Estimates, from a fitted model

Table. ML-estimated cell parameter a [nm].
tetragonal Sb2AgO5 (space group P4/ncc), 0.885
Zr0.6Sc0.4 (space group Fm-3m), 0.5838
DyZn3As3 (space group P63/mmc), 0.4239
Mn2Ru2O7 (space group Fd-3m), 0.842
cubic La4MgGa (space group F-43m), 1.104
rhombohedral Ba3NdYS6 (space group R-3c), 1.107
trigonal Rb0.36Cs1.64PdC2 (space group P-3m1), 0.5729
tetragonal Pr0.01Gd0.99FeSi (space group P4/nmm), 0.4033
hexagonal YReAl (space group P63/mmc), 0.6151
cubic Co0.86Ni0.14Sb3 (space group Im-3), 0.930
rhombohedral Ba3MgIrO6 (space group R-3c), 1.002
RbTbTe2 (space group R-3m), 0.4501
hexagonal Fe12P7Tm2 (space group P-6), 0.937
cubic K2NaFeC6N6 (space group Fm-3m), 1.047
Bi2FeMoO6 (space group Fm-3m), 0.676
EuSiIr (space group P6/mmm), 0.651
tetragonal Sr2Pd(OF)2 (space group I4/mmm), 0.3964
tetragonal Fe0.82Mg0.18Sb2O4 (space group P42/mbc), 0.882
tetragonal BaNd0.2La0.8FeCuO5.08 (space group P4/mmm), 0.3879
rhombohedral Fe0.84C1.16O3 (space group R-3c), 0.4958
cubic Ce0.5Nd0.5Sn3 (space group Pm-3m), 0.4732
cubic Ca0.3312Mg0.2208Cd0.273Sr0.175F2 (space group Fm-3m), 0.6231
Sn1.7Fe0.3Zn11 (space group I-43m), 0.974
tetragonal PrNi9Ge4 (space group I4/mcm), 0.739